Neural-network predictions for possibly hypothetical materials (not simulated directly)

Calculations on trigonal Ge2H4Mg3O9 [P31m, #157] with ML-r2SCAN+rVV10 yield an estimated band gap Eg of 3.6 eV.
With ML-r²SCAN, we obtain for tetragonal Al2MnV3 [P4mm, #99] an estimated band gap Eg of 0.0 eV.
With ML-r²SCAN, we obtain for tetragonal AlBa2Pd3Sn4 [P-4m2, #115] an estimated band gap Eg of 0.0 eV.
With ML-r²SCAN, we obtain for trigonal Au6Ba2Rh [P-3m1, #164] an estimated band gap Eg of 0.0 eV.